Surrogate-model predictions

CuAu-type InGaAs2, Li_Ga–Te_As complex, long-range-ordered alloy
functional: surrogate HSE06
binding energy E_b for Li_Ga (q = -2) + Te_As (q = +1) -> (Li_Ga-Te_As) (q = -1) (positive means attraction): 0.93 eV

cubic boron nitride, S_N–Se_N complex
functional: ML-HSE06
binding energy E_b for S_N (q = +1) + Se_N (q = -1) -> (S_N-Se_N) (q = 0) (positive means attraction): 0.77 eV

monoclinic zirconium(IV) oxide (space group No. 14), zirconium-vacancy-assisted migration of zirconium-site iron, q=-4
functional: ML-estimated r2SCAN
migration barrier: 2.44 eV

HfZrO4 (space group Pc), La on Hf's site next to Sc on Zr's site, an ordered alloy
functional: ML-predicted HSE06
remark: shallow levels aren't counted
transition level ε(2+/+) measured from the VBM: 0.45 eV

monoclinic hafnium(IV) oxide (space group No. 14), Cr_i–O_i complex
functional: ML-estimated HSE06
binding energy E_b for Cr_i (q = +2) + O_i (q = -2) -> (Cr_i-O_i) (q = 0) (positive means attraction): 1.65 eV

hafnium(IV) silicate (space group No. 141), La_Hf–Mg_Hf complex
functional: estimated HSE06
binding energy E_b for La_Hf (q = -1) + Mg_Hf (q = 0) -> (La_Hf-Mg_Hf) (q = -1) (positive means attraction): 0.56 eV

GaN (space group P63mc), I migration by the interstitial mechanism, wurtzite, charge +3
functional: ML-r2SCAN
migration barrier: 1.51 eV

beta-Ga2O3 (space group C2/m), interstitial Be next to interstitial Cl
functional: ML-predicted HSE06
remark: shallow levels aren't counted
transition level ε(3+/2+) measured from the VBM: 2.08 eV

α-quartz silicon(IV) oxide (space group No. 154), Al_Si–v_Si complex
functional: surrogate HSE06
binding energy E_b for neutral defects (positive means attraction): 1.82 eV

wurtzite zinc monoxide, Mo_Zn–Be_i complex
functional: ML-predicted HSE06
remark: shallow levels aren't counted
transition level ε(2+/+) measured from the VBM: 2.35 eV

3C-carborundum, Zn_Si–Fe_i complex
functional: surrogate HSE06
remark: shallow levels aren't counted
transition level ε(2+/+) measured down from the CBM: 2 eV

InGaZnO4 (space group P2/m), Hf on In's site next to Y on Zn's site, an ordered alloy
functional: ML-HSE06
binding energy E_b for Hf_In (q = +1) + Y_Zn (q = +1) -> (Hf_In-Y_Zn) (q = +2) (positive means attraction): -0.09 eV